Formula, Symmetry, Case, Theory, Energy to exchange two nearby atoms [eV]
fergusonite samarium niobate, -, "Sm–Nb exchange defect, charge: 0", ML-r²SCAN, 2.86
Hf2Zr2Tl2C3 (hafnium zirconium thallium carbide), "P-3m1, trigonal", "Zr–C exchange defect, charge: 0", ML-r²SCAN, 7.73
TiSb2O8H2, "C2/m, monoclinic", "Ti–H exchange defect, charge: 0", ML-r²SCAN+U, 2.05
Ti-Ga compound TiGa2, "Fddd, orthorhombic", "Ga–Ti exchange defect, charge: 0", ML-r²SCAN, 2.32
Ru-Ti compound Ru3Ti, "Fm-3m, cubic", "Ti–Ru exchange defect, charge: 0", ML-r²SCAN, -0.15
Zr-Ti-Ru compound ZrTi2Ru, "Immm, orthorhombic", "Ru–Ti exchange defect, charge: 0", ML-r²SCAN, 1.15
YbMnF5, C2/c, "Mn and Yb on each other's sites, charge: 0", ML-r²SCAN+U, 1.20
Nb-Pt-Ga compound NbPtGa, "Pnma, orthorhombic", "Nb–Pt exchange defect, charge: 0", ML-r²SCAN, 1.99
Nb2VO5 (niobium vanadium oxide), "Cmcm, orthorhombic", "V–Nb exchange defect, charge: 0", ML-r²SCAN+U, 0.27
InC2N3, "Cmcm, orthorhombic", "C–N exchange defect, charge: 0", ML-r²SCAN+rVV10, 1.80
Ca-Ag-W compound Ca2Ag2W3, "C2/m, monoclinic", "W–Ag exchange defect, charge: 0", ML-r²SCAN, 2.46
HfTiSi2 (hafnium titanium silicide), "Immm, orthorhombic", "Ti–Si exchange defect, charge: 0", ML-r²SCAN, 3.40
Cr2ZnGe (chromium zinc germanide), "C2/m, monoclinic", "Cr–Zn exchange defect, charge: 0", ML-r²SCAN, 0.88
Sn-Ga compound SnGa7, "P-43m, cubic", "Ga–Sn exchange defect, charge: 0", ML-r²SCAN, -0.05
Pt2Ga4Zn9TiZr6, "Cmcm, orthorhombic", "Ga–Pt exchange defect, charge: 0", ML-r²SCAN, 0.28
Ca21Al3Zn7N9, R32, "Zn and Ca on each other's sites, charge: 0", ML-r²SCAN, 1.93
Ga3Sb4Ru9, P63/mmc, "Ga and Sb on each other's sites, charge: 0", ML-r²SCAN, 0.39
In4GeSb2S, I-42m, "Sb and S on each other's sites, charge: 0", ML-r²SCAN+rVV10, -0.05
Zn3Mn2Ta6Li12Ba9O35, "P-1, triclinic", "Ta–Zn exchange defect, charge: 0", ML-r²SCAN+U, 0.86
L10 PdCo, -, "Co–Pd exchange defect, charge: 0", ML-r²SCAN, 0.29
Sr2VN3 (strontium vanadium nitride), "Cmce, orthorhombic", "Sr–V exchange defect, charge: 0", ML-r²SCAN, 5.85
MgTe (magnesium telluride), "P63/mmc, hexagonal", "Mg–Te exchange defect, charge: 0", ML-r²SCAN+rVV10, 6.73
Sc-Zr-Fe compound Sc3ZrFe8, "R3m, rhombohedral", "Zr–Sc exchange defect, charge: 0", ML-r²SCAN, -0.04
Bi5Ge5Sn, "P-6m2, hexagonal", "Ge–Sn exchange defect, charge: 0", ML-r²SCAN, -0.04
In2SrGe3O10, "P21/m, monoclinic", "Sr–In exchange defect, charge: 0", ML-r²SCAN, 1.91
Mg4(CO3)Br6·H2O, "P21/m, monoclinic", "Br–O exchange defect, charge: 0", ML-r²SCAN+rVV10, 3.64
Mo3RhSi3, Cmcm, "Mo and Rh on each other's sites, charge: 0", ML-r²SCAN, 0.98
AgMg2LuTe4 (silver magnesium lutetium telluride), "I-42m, tetragonal", "Ag–Mg exchange defect, charge: 0", ML-r²SCAN+rVV10, 0.28
GaHf2Te4, C2/m, "Hf and Ga on each other's sites, charge: 0", ML-r²SCAN+rVV10, 1.46
Rb2MgZn2S4, C2/m, "Mg and Rb on each other's sites, charge: 0", ML-r²SCAN+rVV10, 2.39
P9NbO25, I-4, "P and Nb on each other's sites, charge: 0", ML-r²SCAN, 1.52
Y-Pd-Pt compound Y2PdPt, "P21/m, monoclinic", "Y–Pt exchange defect, charge: 0", ML-r²SCAN, 3.66